ML estimates for real and hypothetical materials.

Q: What does ML-r²SCAN give for the Sc–Ag antisite pair in Zn3Ag3Sc4 (P4/mmm, #123) (charge: 0)?
A: The formation energy of a pair of neighbouring anti-site defects is 1.22 eV.

Q: What does ML-r²SCAN give for Y2Sr2Se5 (Pnma, #62)?
A: The electron effective mass m* is 0.59 m_0.

Task: estimate the ML-r²SCAN result for ZnMo2O7 (Pa-3).
Answer: bulk modulus 32.4 GPa

Task: estimate the ML-r²SCAN+rVV10 result for the interface between Al3Sc(111) and NbC(001) (remark: this method failed a lab check).
Answer: interface separation energy 1.93 J m⁻²

Task: estimate the ML-r²SCAN+U result for MnMg6PtO8 (P4/mmm, #123).
Answer: ΔH_f -2.60 eV/atom

Q: What does ML-r²SCAN+rVV10 give for C2H6O6S2Zn (Cc)?
A: The modulus of rigidity (G) is 10.7 GPa.

Q: What does ML-r²SCAN give for MgCdF4 (P4/mmm)?
A: The hole effective mass is 2.84 m_0.

Q: What does ML-r²SCAN give for Au8Al (I4/mmm)?
A: The plasma frequency is 7.29 eV.

Q: What does ML-r²SCAN with HSE06 band edges give for the Cl_S defect in B3 MgS (defect formation energy minimized over growth conditions) (remark: further charges may be stable)?
A: The defect formation energy E^f for a mid-gap Fermi level is -0.32 eV.

Q: What does ML-r²SCAN+rVV10 give for Ni(001) on In2O3(110) (bixbyite structure) (remark: this method failed a lab check)?
A: The interface separation energy is 2.20 J m⁻².

Task: estimate the ML-r²SCAN result for Mg3H4O (R-3m).
Answer: hole effective mass 1.35 m_0

Task: estimate the ML-r²SCAN+rVV10 result for KPu2TlAg2Cl12 (P-1).
Answer: hole effective mass 6.9 m_0